# Output of a DFT surrogate for real and hypothetical materials (not first-principles results)

[ML-r2SCAN+rVV10 with HSE06 band edges] Sn(100)/YAlO3(010): barrier height ΦBn = 3.80 eV
[ML-r2SCAN+rVV10 with HSE06 band edges] RuAl(110) on LiTaO3(11−20) (lithium niobate structure): barrier height ΦBn = 1.49 eV
[ML-r2SCAN+rVV10 with HSE06 band edges] Sn(100)/YF3(010): barrier height ΦBn = 3.74 eV
[ML-r2SCAN+rVV10 with HSE06 band edges] CuPd(110) on Sr-ended SrHfO3(010) (orthorhombic perovskite structure): barrier height ΦBn = 3.03 eV
[ML-r2SCAN+rVV10 with HSE06 band edges] Pt3Sn(111)/NaCl(110): barrier height ΦBn = 3.39 eV
[ML-r2SCAN+rVV10 with HSE06 band edges] Al3Sc(111)/α-cristobalite-type SiO2(101): barrier height ΦBn = 3.36 eV
[ML-r2SCAN+rVV10 with HSE06 band edges] RuAl(110)/CaTiO3(001): barrier height ΦBn = 0.22 eV
[ML-r2SCAN+rVV10 with HSE06 band edges] Pt3Sn(111)/Ta2O5(100): barrier height ΦBn = 0.97 eV
[ML-r2SCAN+rVV10 with HSE06 band edges] CoAl(110) on Ga2O3(100) (β-gallia structure): barrier height ΦBn = 0.31 eV
[ML-r2SCAN+rVV10 with HSE06 band edges] Ru(0001) on Ti-ended PbTiO3(100) (tetragonal perovskite structure): barrier height ΦBn = 0.77 eV
[ML-r2SCAN+rVV10 with HSE06 band edges] W(110)/SrHfO3(001): barrier height ΦBn = 1.54 eV
[ML-r2SCAN+rVV10 with HSE06 band edges] Ni(001)/Y2O3(110): barrier height ΦBn = 2.32 eV